AlMn<sub>2</sub>Ti<sub>3</sub> (space group P4/mmm) was studied in ML-r2SCAN, where its mean imaginary part of the interband dielectric function from 800 to 2500 nm equals 24.